Surrogate-model predictions

Compound & Space group & Case & Method & Remark & Result \\
\hline
carbon & Fd-3m, cubic & iron interstitial paired with an arsenic substitutional & estimated HSE06 & - & pair binding energy for neutral pair from neutral constituents (positive = bound) 2.6 eV \\
4H-carborundum & P63mc, hexagonal & lithium incorporated on the silicon sublattice paired with carbon on the silicon site & ML-estimated HSE06 & - & pair binding energy for C_Si (q = 0) + Li_Si (q = 0) → (C_Si–Li_Si) (q = 0) (positive = bound) 0.6 eV \\
monoclinic ZrO2 & P21/c & C on Zr's site next to Ge on Zr's site & estimated HSE06 & - & pair binding energy for neutral pair from neutral constituents (positive = bound) 0.79 eV \\
GeO2 & P42/mnm & Ca migration by the interstitial mechanism, rutile, charge +2 & surrogate r2SCAN & - & migration barrier 0.44 eV \\
monoclinic HfO2 & P21/c & Fe on Hf's site next to Nb on Hf's site & surrogate HSE06 & - & pair binding energy for Fe_Hf (q = -1) + Nb_Hf (q = +1) → (Fe_Hf–Nb_Hf) (q = 0) (positive = bound) 0.3 eV \\
B4 zinc(II) oxide & - & chromium interstitial paired with the carbon interstitial & estimated HSE06 & shallow levels aren't counted & (0/+) thermodynamic transition level above the valence band edge 2.34 eV \\
zinc-blende aluminium arsenide & - & interstitial carbon (C_i) diffusion, q=+2 & surrogate r2SCAN & - & migration barrier 0.92 eV \\
α-quartz silicon dioxide & - & V_O-mediated As_O diffusion, q=-1 & ML-predicted r2SCAN & - & migration barrier 4.6 eV \\
zinc-blende gallium(III) phosphide & F-43m, cubic & selenium incorporated on the phosphorus sublattice paired with barium incorporated on the gallium sublattice & ML-HSE06 & shallow levels aren't counted & (0/+) thermodynamic transition level above the valence band edge 0.19 eV \\
wurtzite aluminium nitride & - & niobium incorporated on the aluminum sublattice paired with bromine incorporated on the nitrogen sublattice & ML-estimated HSE06 & - & pair binding energy for Br_N (q = +1) + Nb_Al (q = 0) → (Br_N–Nb_Al) (q = +1) (positive = bound) 1.37 eV \\